| Compound | Space group | Theory | Phonon-limited resistivity at 300 K [μΩ cm] |
|---|---|---|---|
| monoclinic La$_3$InSb$_5$Pt$_4$Rh | C2/m | ML-GGA-PBEsol | 45.1 |
| cubic NiAuSb | F$\bar{4}$3m | ML-r²SCAN | 11.2 |
| Ti4TaN5 | Immm | ML-r²SCAN | 27.5 |
| orthorhombic SrMg$_2$ | Imma | ML-r²SCAN | 18.5 |
| orthorhombic La$_2$Ga$_3$Si | Pmm2 | ML-r²SCAN | 51 |
| monoclinic Y$_4$Zn$_5$Fe$_2$Sn | P2$_1$/c | ML-PBEsol with spin–orbit coupling | 120 |
| Tl12Se6SO2 | Cmcm | ML-r²SCAN | 131 |
| tetragonal CaSn$_2$ | I4$_1$/amd | ML-r²SCAN | 47 |